Learned estimates of DFT results for possibly hypothetical materials

ML-r2SCAN meta-GGA run on Ho2HfTc3 in R-3m, (10-17) face finished: E_vac − E_F = 3.23 eV